{"compound": "amorphous (HfO2)0.851(In2O3)0.103(Al2O3)0.046", "method": "ML-r2SCAN+rVV10", "remark": "a learned potential made the glass", "energy of formation [eV/atom]": -3.38}
{"compound": "amorphous Zn36Ti26In23Ni15 oxide", "method": "ML-r2SCAN+rVV10", "remark": "a learned potential made the glass", "energy of formation [eV/atom]": -2.19}
{"compound": "amorphous Zr12Te47Se41", "method": "ML-r2SCAN+rVV10", "remark": "a learned potential made the glass", "energy of formation [eV/atom]": -0.23}
{"compound": "amorphous (Bi2O3)0.316(PbO)0.382(BaO)0.303", "method": "ML-r2SCAN+rVV10", "remark": "a learned potential made the glass", "energy of formation [eV/atom]": -1.61}
{"compound": "amorphous In45Sn33Si22 oxide", "method": "ML-r2SCAN+rVV10", "remark": "a learned potential made the glass", "energy of formation [eV/atom]": -2.04}
{"compound": "Fe48Ta29Nb12P11 glass", "method": "ML-DFT (r2SCAN)", "remark": "a learned potential made the glass", "energy of formation [eV/atom]": -0.05}
{"compound": "amorphous In9Ge42Si11Se38", "method": "ML-r2SCAN+rVV10", "remark": "a learned potential made the glass", "energy of formation [eV/atom]": -0.13}
{"compound": "amorphous (SiO2)0.481(Y2O3)0.191(ZrO2)0.284(B2O3)0.043", "method": "ML-r2SCAN+rVV10", "remark": "a learned potential made the glass", "energy of formation [eV/atom]": -3.38}
{"compound": "Ti61La39 glass", "method": "ML-DFT (r2SCAN)", "remark": "a learned potential made the glass", "energy of formation [eV/atom]": 0.23}
{"compound": "amorphous Si0.85Al0.15O0.845N0.72", "method": "ML-r2SCAN+rVV10", "remark": "a learned potential made the glass", "energy of formation [eV/atom]": -2.02}
{"compound": "amorphous Al58Zr42", "method": "ML-DFT (r2SCAN)", "remark": "a learned potential made the glass", "energy of formation [eV/atom]": -0.29}
{"compound": "amorphous Al50Hf50 oxynitride with 41% N", "method": "ML-r2SCAN+rVV10", "remark": "a learned potential made the glass", "energy of formation [eV/atom]": -2.63}
{"compound": "Nb73Al17Zr10 glass", "method": "ML-DFT (r2SCAN)", "remark": "a learned potential made the glass", "energy of formation [eV/atom]": 0.03}
{"compound": "amorphous Si8As44Te48", "method": "ML-r2SCAN+rVV10", "remark": "a learned potential made the glass", "energy of formation [eV/atom]": 0.09}
{"compound": "amorphous Zn45In34Ga21 oxide", "method": "ML-r2SCAN+rVV10", "remark": "a learned potential made the glass", "energy of formation [eV/atom]": -1.73}
{"compound": "amorphous Ge16Te53Se31", "method": "ML-r2SCAN+rVV10", "remark": "a learned potential made the glass", "energy of formation [eV/atom]": 0.00}